Estimated by a model fitted to DFT

Task: estimate the estimated HSE06 result for the V_Zn-Li_i pair in wurtzite ZnO (space group P63mc).
Answer: pair binding energy for a Fermi level at the valence band's top 0.83 eV

Q: What does ML-predicted HSE06 give for Zn on Ga's site next to interstitial vanadium (V, which isn't a vacancy) in wurtzite GaN (space group P63mc)?
A: The association energy (neutral pair from neutral constituents, positive if bound) is 3.57 eV.

Q: What does ML-predicted HSE06 give for the first-neighbour pair formed by N at a site normally held by O and the Hf vacancy in monoclinic HfO2 (remark: shallow levels aren't counted)?
A: The location of ε(+3/+1) above the valence band edge is 1.93 eV.

Task: estimate the ML-HSE06 result for a complex of a Na atom occupying a Ti site and S replacing an O atom in anatase (TiO2).
Answer: binding energy associated with Na_Ti(-3) + S_O(0) → Na_Ti–S_O(-3) 0.24 eV

Task: estimate the estimated r2SCAN result for the interstitial Si atom [+4] in InGaAs2 (space group P-4m2) (ordered zinc-blende).
Answer: activation energy for migration 1.4 eV

Task: estimate the ML-estimated HSE06 result for Sr on Al's site next to interstitial C in sapphire (Al2O3).
Answer: binding energy (positive if they attract) (between neutral defects) 3.79 eV

Task: estimate the ML-predicted HSE06 result for a complex of Na at a Hf site and an O atom at an interstitial site in HfZrO4 (space group Pc) (an ordered alloy).
Answer: binding energy for all-neutral constituents 1.69 eV

Task: estimate the surrogate HSE06 result for fluorine substituting for silicon paired with a Sb_Si substitution in silicon.
Answer: binding energy evaluated at mid-gap 1.03 eV

Q: What does estimated HSE06 give for the nearest-neighbour pair of S on the Si sublattice and the Be_Si substitutional defect in 4H-SiC?
A: The binding energy (positive if they attract) (Be_Si(-2) + S_Si(+1) → Be_Si–S_Si(-1)) is 1.26 eV.

Task: estimate the ML-predicted HSE06 result for germanium at a carbon site next to a zinc atom occupying a carbon site in C (space group Fd-3m).
Answer: binding energy of the +1 complex 1.49 eV

Q: What does ML-estimated HSE06 give for the first-neighbour pair formed by Nb occupying one Mg site and Ti occupying one Mg site in rock-salt MgO?
A: The binding energy (positive if they attract) (Nb_Mg(+2) + Ti_Mg(+1) → Nb_Mg–Ti_Mg(+3)) is -0.61 eV.

Task: estimate the ML-HSE06 result for an extra O atom between lattice sites in the first coordination shell of B at a site normally held by Si in α-quartz SiO2 (remark: shallow levels aren't counted).
Answer: -1/-3 charge-state transition energy above the VBM 5.49 eV

Q: What does ML-HSE06 give for Se replacing an O atom next to interstitial H in ceria (CeO2) (space group Fm-3m) (remark: shallow levels aren't counted)?
A: The transition level above valence band (+5/+3) is 0.78 eV.

Q: What does ML-estimated HSE06 give for the O interstitial immediately neighbouring the Fe-on-La substitution in hexagonal La2O3 (remark: shallow levels aren't counted)?
A: The +1/0 level, VBM-referenced is 1.02 eV.

Q: What does ML-predicted HSE06 give for the Hf_Mo-K_i pair in molybdenite (MoS2) (space group P63/mmc)?
A: The pair binding energy (Hf_Mo(-1) + K_i(+1) → Hf_Mo–K_i(0)) is 0.52 eV.

Q: What does ML-estimated HSE06 give for the C_Ga-Na_Ga pair in zinc-blende GaSb (space group F-43m)?
A: The binding energy evaluated at the conduction band's bottom is 0.67 eV.

Q: What does ML-predicted HSE06 give for a complex of one Mn atom in place of a host Si atom and the Li_i defect at nearest-neighbour separation in sinoite (Si2N2O)?
A: The binding energy at E_F = mid-gap is 1.45 eV.

Q: What does surrogate HSE06 give for the Ca-on-Ga substitution adjacent to the Mg_Ga substitutional defect in β-Ga2O3 (space group C2/m)?
A: The binding energy when E_F lies at the host's own trapped hole's level is 0.57 eV.

Task: estimate the surrogate HSE06 result for the Ca_Ge-Co_i complex in α-quartz GeO2.
Answer: binding energy associated with Ca_Ge(0) + Co_i(+2) → Ca_Ge–Co_i(+2) 1.37 eV

Task: estimate the ML-estimated HSE06 result for the 1NN complex of H at an interstitial site with the C_i defect in cubic Y2O3 (remark: shallow levels aren't counted).
Answer: charge transition level (+5/+3) below the conduction band minimum 3.97 eV

Q: What does ML-predicted HSE06 give for the nearest-neighbour pair of one Ca atom in place of a host Si atom and a single Se atom replacing N in β-Si3N4 (remark: shallow levels aren't counted)?
A: The E(+2/+1) − E_VBM is 0.04 eV.

Q: What does surrogate HSE06 give for Lu on Zn's site next to a vacancy of In in InGaZnO4 (space group P2/m) (an ordered alloy)?
A: The complex binding energy with E_F at mid-gap is 1.15 eV.

Task: estimate the ML-predicted r2SCAN result for the +4 state of Hf_i in rhombohedral LaAlO3.
Answer: migration barrier 2.9 eV

Q: What does ML-predicted HSE06 give for the Se_N substitutional defect as a nearest neighbour of In substituting for B in cubic BN (remark: shallow levels aren't counted)?
A: The +1/-1 level relative to the VBM is 5.26 eV.

Q: What does ML-HSE06 give for In on the Ga sublattice paired with F at an interstitial site at nearest-neighbour distance in zinc-blende GaP?
A: The fixed-charge binding energy (q = -1) is 0.11 eV.

Task: estimate the surrogate HSE06 result for C on Zr's site next to F on O's site in monoclinic ZrO2 (remark: shallow levels aren't counted).
Answer: thermodynamic -3/-4 level above the valence band 5.17 eV

Q: What does ML-predicted HSE06 give for the first-neighbour pair formed by W on the Ti sublattice and La on the Ti sublattice in tetragonal SrTiO3 (space group I4/mcm)?
A: The binding energy for all-neutral constituents is 2.66 eV.

Task: estimate the estimated HSE06 result for Ga on the Al site next to Mo at an Al site in wurtzite AlN (space group P63mc) (remark: shallow levels aren't counted).
Answer: ε(0/-1) referenced to the valence band edge 4.65 eV

Q: What does surrogate HSE06 give for interstitial Mo atoms [+3] in garnet Y3Al5O12?
A: The activation energy for migration is 1.45 eV.

Task: estimate the ML-predicted r2SCAN result for C_As bound to a nearest-neighbour As vacancy [+2] in AlAs (zinc-blende).
Answer: kinetic barrier to long-range diffusion 2.31 eV

Q: What does estimated HSE06 give for the 1NN complex of Na substituting for Ga with one Zn atom in place of a host Ga atom in zinc-blende GaAs?
A: The binding energy (positive if they attract) (Fermi level at mid-gap) is -0.52 eV.

Task: estimate the estimated r2SCAN result for Re migration by the vacancy mechanism in Ag (space group Fm-3m) (fcc, on Ag's site, paired with a vacancy of Ag).
Answer: rate-limiting migration barrier 1.25 eV